These notes report only estimates from a machine-learned model of what the named methods would give, not calculations or measurements. Some random noise has been added.

For the Ba (110)/Ni₂Si (210) interface after the addition of 5.6 Cl atoms per square nanometre (remark: this method has passed no lab check, and failed one on pairs that react), the relaxed work of adhesion at the ML-estimated r2SCAN+rVV10 level of theory is 2.0 J/m2.
System: Nb at an interstitial site added to a cluster of three Se substituted next to a vacancy in Ge; functional: ML-estimated hybrid DFT (HSE06); interstitial trapping energy (energy before capture minus energy after, neutral charge states throughout): 2.22 eV.
The ML-estimated hybrid DFT (HSE06) number for the binding energy (positive if they attract) (between neutral defects) of interstitial Co next to interstitial Pt in α-Al2O3 (R-3c) is 2.0 eV.
This section concerns F on O's site next to Sr on Ce's site in ceria (CeO2) (Fm-3m), whose E_bind (neutral pair from neutral constituents, energy released on pairing) in ML-estimated hybrid DFT (HSE06) is 3.4 eV.
The dopant segregation energy (positive if the dopant prefers the semiconductor interior to every interface site) obtained with ML-estimated DFT (r2SCAN) for a single Co interstitial at the SiGe₃ (001) face beneath a layer of a-Tm₀.₇Al₀.₃O₀.₉₁N₀.₃₉ (remark: an idealized interface; a learned potential made the glass) is -1.46 eV.
Question: For La on Si's site next to interstitial Li in zinc-blende SiGe (F-43m, an ordered alloy), what is the binding energy (positive if they attract) (between neutral defects) in ML-estimated hybrid DFT (HSE06)? Answer: 1.54 eV.
The ML-estimated DFT (r2SCAN) result for the interface segregation energy (lowest-energy interface site minus semiconductor bulk site) of substitutional Mg on the Si site at the Si (111) face beneath a layer of Ga (remark: an idealized interface) is -1.4 eV.
According to ML-estimated DFT (r2SCAN), the relaxed film-substrate work of separation for Pd (111) bonded to Ta₂O₅ (100) with an amount of F equivalent to 0.82 ML in between (remark: not checked against measurements) equals about 0.6 J/m2.
For the solute segregation energy (energy with the dopant at its preferred interface site less that with it in the semiconductor) of the B interstitial at the interface of Si (001) with an overlayer of ScNiGa₂ (remark: an idealized interface), ML-estimated DFT (r2SCAN) yields -3.7 eV.
ML-estimated DFT (r2SCAN) puts the bulk-to-interface segregation energy for the Ru/SiGe (001) heterointerface hosting an extra Mn atom between lattice sites (remark: an idealized interface) at -2.5 eV.
Modelling iron substituting for silicon neighboring nickel at an interstitial site in zincblende SiGe (an ordered alloy) with ML-estimated hybrid DFT (HSE06), one finds that the pair binding energy (neutral defects, isolated defects minus complex) is 1.2 eV.
We consider Ag (001) bonded to tetragonal zirconia-structured ZrO₂ (101) with 6.6 atoms of C per square nanometre in between (remark: this method failed a lab check: a work of adhesion's change between two substrates), for which the ML-estimated r2SCAN+rVV10 work of separation after relaxation is 0.66 J/m2.
The ML-estimated DFT (r2SCAN) number for the relaxed separation energy per unit area of Ni (001) in contact with YF₃ (111) across an interface containing H at 0.56 monolayer coverage (remark: not checked against measurements) is 0.6 J/m2.
The ML-estimated DFT (r2SCAN) functional places the segregation energy (best interface site versus semiconductor bulk, negative values favour pile-up) for Au at an interstitial site at the interface of Yb₃Ge₅ (AlB2 type with ordered vacancies) on SiGe (001) (remark: an idealized interface) at -3.4 eV.
System: C on the Si sublattice at the interface of YZn on Si (001) (remark: an idealized interface); functional: ML-estimated DFT (r2SCAN); best-site segregation energy: about -1.2 eV.
The segregation energy for Be on the Ge sublattice at the Ge (110) face beneath a layer of Tl (remark: an idealized interface), according to ML-estimated DFT (r2SCAN), is -0.18 eV.
This section concerns an antimony–palladium defect pair (Sb_Si–Pd_i) in zinc blende SiGe (F-43m, an ordered alloy), whose binding energy (positive if they attract) (between neutral defects) in ML-estimated hybrid DFT (HSE06) is 0.4 eV.
Next is the nearest-neighbour configuration of the N-on-Se substitution and substitutional Co on the Mo site in 1L-MoSe₂ (remark: all defects neutral), where ML-estimated hybrid DFT (HSE06) puts the pairwise binding energy at 0.97 eV.
